Machine-learning estimates, not calculations

1. R-3m CuInO2(11-20) on I4/mcm SrS2(112): ML-estimated r²SCAN+rVV10 work per unit area to separate the interface into two free surfaces 1.04 J/m^2
2. P-43m Cu3VS4(100) on Fm-3m YN(100): ML-estimated r²SCAN+rVV10 work per unit area to separate the interface into two free surfaces 1.24 J/m^2
3. cubic ZrRh3 (111)/orthorhombic Cu2SnTe3 (121) interface: ML-estimated r²SCAN+rVV10 work per unit area to separate the interface into two free surfaces 2.67 J/m^2
4. fluorite-type PrH2 (111)/cubic Fe (110) interface: ML-estimated r²SCAN+rVV10 work per unit area to separate the interface into two free surfaces 2.75 J/m^2
5. pyrite-type CuS2 (100)/cubic V3Sn (100) interface: ML-estimated r²SCAN+rVV10 work per unit area to separate the interface into two free surfaces 3.59 J/m^2
6. orthorhombic Hf3AlN (001)/tetragonal Sr2TiO4 (001) interface: ML-estimated r²SCAN+rVV10 (remark: this method failed a lab check: work of separation) work per unit area to separate the interface into two free surfaces 1.34 J/m^2
7. Pnma TiSi(210) on P-3m1 BaMg2Bi2(10-11): ML-estimated r²SCAN+rVV10 (remark: this method failed a lab check: work of separation) work per unit area to separate the interface into two free surfaces 0.95 J/m^2
8. P63/mmc Re(0001) on P3221 SiO2(10-11): ML-estimated r²SCAN+rVV10 (remark: this method failed a lab check: work of separation) work per unit area to separate the interface into two free surfaces 2.52 J/m^2
9. tetragonal CuAu (110)/hexagonal NiSb (10-10) interface: ML-estimated r²SCAN+rVV10 work per unit area to separate the interface into two free surfaces 1.76 J/m^2
10. Td-WTe2 (001)/orthorhombic Ca3GeO (121) interface: ML-estimated r²SCAN+rVV10 (remark: this method failed a lab check: work of separation) work per unit area to separate the interface into two free surfaces 0.77 J/m^2
11. Pmmn Cu3Sn(100) on R3m InSe(0001): ML-estimated r²SCAN+rVV10 (remark: this method failed a lab check: work of separation) work per unit area to separate the interface into two free surfaces 0.29 J/m^2
12. hexagonal GaN (0001)A/cubic C (111) interface: ML-estimated r²SCAN+rVV10 work per unit area to separate the interface into two free surfaces 3.95 J/m^2
13. monoclinic Pt3Si (10-1)/fcc Ag (111) interface: ML-estimated r²SCAN+rVV10 work per unit area to separate the interface into two free surfaces 2.31 J/m^2
14. tetragonal Ba2ZrO4 (001)/anti-Ruddlesden–Popper Ca4Bi2O (001) interface: ML-estimated r²SCAN+rVV10 work per unit area to separate the interface into two free surfaces 0.63 J/m^2
15. cubic PtAl (100)/tetragonal FePd (001) interface: ML-estimated r²SCAN+rVV10 work per unit area to separate the interface into two free surfaces 3.65 J/m^2
16. cubic Ir (110)/trigonal TiSe2 (0001) interface: ML-estimated r²SCAN+rVV10 work per unit area to separate the interface into two free surfaces 1.82 J/m^2
17. InSe (0001) (P63/mmc)/rhombohedral NdAlO3 (10-11) interface: ML-estimated r²SCAN+rVV10 work per unit area to separate the interface into two free surfaces 0.35 J/m^2
18. P63/mmc Ta2GaC(0001) on F-43m ZnSe(110): ML-estimated r²SCAN+rVV10 (remark: this method failed a lab check: work of separation) work per unit area to separate the interface into two free surfaces 2.37 J/m^2
19. pyrite-type PdAs2 (110)/hexagonal AlB2 (10-11) interface: ML-estimated r²SCAN+rVV10 work per unit area to separate the interface into two free surfaces 1.87 J/m^2
20. hexagonal Mg (10-10)/monoclinic NbSb2 (10-1) interface: ML-estimated r²SCAN+rVV10 work per unit area to separate the interface into two free surfaces 1.19 J/m^2
21. orthorhombic PdSi (111)/tetragonal Zr2Si (001) interface: ML-estimated r²SCAN+rVV10 work per unit area to separate the interface into two free surfaces 3.87 J/m^2
22. orthorhombic Pd3Te2 (110)/orthorhombic Rb2S3 (100) interface: ML-estimated r²SCAN+rVV10 (remark: this method failed a lab check: work of separation) work per unit area to separate the interface into two free surfaces 0.76 J/m^2
23. tetragonal TaP (103)/A15 Nb3Au (110) interface: ML-estimated r²SCAN+rVV10 work per unit area to separate the interface into two free surfaces 4.07 J/m^2
24. cubic K2SnCl6 (110)/orthorhombic Ca3GeO (121) interface: ML-estimated r²SCAN+rVV10 work per unit area to separate the interface into two free surfaces 1.53 J/m^2